Machine-learning estimates, not calculations

4H-SiC, Lu interstitial carrying total charge +1 by ML-estimated r2SCAN → energy barrier for diffusion (excluding formation) 2.28 eV
zinc-blende GaAs, W in interstitial configuration [+2] by surrogate r2SCAN → migration energy 1.17 eV